However they are worded, all statements below give machine-learned estimates of the named method's results, not calculations or measurements. Some random noise has been added.

Modelling the Co(0001)/WSi2(001) (molybdenum disilicide structure) interface with Zr impurities at 6.5e14 cm⁻² (remark: not checked against measurements) with ML-estimated r2SCAN, one finds that the relaxed separation work is 3.1 J/m².
The ML-estimated r2SCAN relaxed separation work (lower of the values for leaving the impurity on the film or on the substrate) for TiN(001) on Ta-ended 211 MAX-type Ta2AlC(0001) with O at 0.59 monolayer coverage where the two meet (remark: not checked against measurements) is 0.8 J/m2.
Question: For the Cu(111)/B-ended aluminium diboride-type MgB2(10-14) interface after the addition of 5.8e14 atoms/cm² of S (remark: not checked against measurements), what is the relaxed work of separation in ML-estimated r2SCAN? Answer: 1.3 J/m2.
If ML-estimated r2SCAN+rVV10 is used for Ir(111)/YF3(111) (β-YF3 structure) with O at 0.61 monolayer coverage between film and substrate (remark: this method failed a lab check: a work of adhesion's change between two substrates), the resulting relaxed film-substrate work of separation is about 0.63 J/m².
[ML-estimated r2SCAN] The work of adhesion (energy per area to part the interface into relaxed surfaces, leaving the impurity where the energy is lower) for the Fe(110)/monoclinic tungsten trioxide-type WO3(001) interface after the addition of B at an areal density of 9.2 nm^-2 (remark: not checked against measurements) is 0.9 J/m2.
The ML-estimated r2SCAN number for the impurity-modified work of separation of a layer of Pt(001) on a substrate of rutile-type RuO2(110) with Al impurities at 1.2e15 cm⁻² sandwiched between them (remark: not checked against measurements) is 3.6 J/m².
The ML-estimated r2SCAN functional places the work of separation (relaxed separated slabs minus the joined interface, per unit area, with the impurity on its preferred side) for YVO4(110) (zircon structure) covered first with S at 0.81 monolayer coverage and then with Ru(0001) (remark: not checked against measurements) at 0.05 J/m².
If ML-estimated r2SCAN+rVV10 is used for Cu(001) deposited over a sheet density of 7.6e14 C atoms per cm² on MgF2(110) (rutile structure) (remark: this method failed a lab check: a work of adhesion's change between two substrates), the resulting relaxed work of separation (impurity left on the energetically preferred surface) is about 0.4 J/m2.
The ML-estimated r2SCAN+rVV10 value of the impurity-modified work of separation for Ru(0001) bonded to Ti-ended PbTiO3(100) (tetragonal perovskite structure) with B at 6.9 atoms per nm² in between (remark: this method failed a lab check: a work of adhesion's change between two substrates) is 3.05 J/m2.
At the ML-estimated r2SCAN level, the interfacial work of separation for baddeleyite-type ZrO2(111) coated with Pd(111), with 0.53 ML of B at the boundary (remark: not checked against measurements) is 0.90 J/m².
Result for Ga(010) deposited over H at 11.2 atoms per nm² on 4H-type SiC(11-20) (remark: not checked against measurements), ML-estimated r2SCAN level, work of separation: 0.7 J/m2.
The work of separation (relaxed, with the impurity staying on whichever surface gives the lower energy) for Ru(0001) in contact with rock salt-type SrO(110) across an interface containing an amount of Mg equivalent to 0.61 ML (remark: not checked against measurements), according to ML-estimated r2SCAN, is 1.23 J/m².
For an overlayer of Sn(100) on α-MoB-type MoB(110) with Cl at 0.58 monolayer coverage at the buried interface (remark: not checked against measurements), the work of adhesion (energy per area to part the interface into relaxed surfaces, leaving the impurity where the energy is lower) at the ML-estimated r2SCAN level of theory is 0.09 J/m².
